Update: Pd8Ge ML-estimated melting point is 1573 K.
Update: Ir₃Pb₂Se₂ ML-estimated melting point is 961 K.
Update: Na₂SrCoP₂O₈ ML-estimated melting point is 1343 K.